> what's the room-temperature ML-estimated direct gap of AgHg₂LaS₄ [I-4]?
2.66 eV
Parameter used for Si₀.₇₅Ge₀.₂₅O₂ — ML-estimated direct gap: 6.88 eV